# ML estimates for materials that may not exist (not calculations)

Within ML-r2SCAN+rVV10, a neutral Br monovacancy in AuAg2Br6 (space group P2_1/c) (Br-rich) is found to have an E_form of 0.82 eV.